# Neural-network predictions for materials that may not exist (not first-principles results)

The neutral Va_Ru defect in monoclinic Pd16 Ru1 Si15 [Cm] (Ru-rich) was studied in ML-r²SCAN, where its defect formation energy equals 2.18 eV.
Within ML-HSE06+SOC, the junction between InₓGa₁₋ₓAs (x = 0.1875) and InₓGa₁₋ₓAs (x = 0.625), strained to GaAs (001) (remark: this method failed a lab check) is found to have a ΔE_c (In₀.₆₂₅Ga₀.₃₇₅As relative to In₀.₁₈₇₅Ga₀.₈₁₂₅As) of -0.28 eV.
The Mo_Sb defect in hexagonal Ba3 N1 Sb1 [P6₃/mmc] was studied in ML-HSE06 (remark: further charges may be stable), where its donor level (+/0) above E_v equals 0.61 eV.
Within ML-r²SCAN with HSE06 band edges, the Mn_Mg defect in rhombohedral Mg3 O6 Se1 [R3̄] (remark: further charges may be stable) is found to have a donor level (+/0) above E_v of 2.38 eV.
Within ML-r²SCAN+rVV10, orthorhombic Cs3 I5 Li2 [Pnma] is found to have an electron band mass of 0.37 mₑ.
Within an ML model of a dielectric-dependent hybrid+SOC, the junction between β-Al₀.₅In₀.₂₅Ga₁.₂₅O₃ and β-(InₓGa₁₋ₓ)₂O₃ (x = 0.25), strained to β-Al₀.₇₅Ga₁.₂₅O₃ (001) (remark: this method failed a lab check) is found to have a ΔE_v (β-Al₀.₅In₀.₂₅Ga₁.₂₅O₃ relative to β-In₀.₅Ga₁.₅O₃) of -0.08 eV.
Within ML-r²SCAN, Au3Re on amorphous SiO2 (remark: a learned potential made the glass; this method failed a lab check) is found to have an effective workfunction Φ_eff of 4.64 eV.
P4/nmm LaCuOS(102) on P42/nmc HgI2(001) was studied in ML-r²SCAN+rVV10 (remark: this method failed a lab check), where its work of interfacial separation equals 0.42 J/m^2.
Within ML-r²SCAN, triclinic Ag3 Al2 Br8 Cs1 F2 [P1] is found to have a shear modulus of elasticity of 4.42 GPa.
GaS monolayer in contact with TiSe₂ was studied in ML-r²SCAN+rVV10 with HSE06 band edges (remark: this method failed a lab check), where its n-SBH equals 1.86 eV.
trigonal Ba1 F6 Zn1 [P312] was studied in ML-r²SCAN, where its hole effective mass equals 8.8 mₑ.
Within ML-HSE06+SOC, the junction between InₓGa₁₋ₓSb (x = 0.5) and InₓAl₁₋ₓSb (x = 0.4375), strained to In₀.₃₇₅Al₀.₆₂₅Sb (001) (remark: this method failed a lab check) is found to have a ΔE_v (In₀.₅Ga₀.₅Sb relative to In₀.₄₃₇₅Al₀.₅₆₂₅Sb) of 0.26 eV.